## Li3RbTl2F6 (C2/m)
ML-r2SCAN meta-GGA results
electron effective mass: 0.71 m0

## BaSi7N10 (Pc), Mn on Si's site
ML-r2SCAN with HSE06 band edges results
remark: further charges may be stable
donor level (+1/0) above E_v: 1.52 eV

## FeNiPb2O2 (R-3m, #166)
ML-r2SCAN meta-GGA results
modulus of rigidity (G): 23.0 GPa

## CsRbSmYS4 (Pmma), Sm and Rb on each other's sites, charge: 0
ML-r2SCAN meta-GGA results
E_f (close antisite pair): 1.81 eV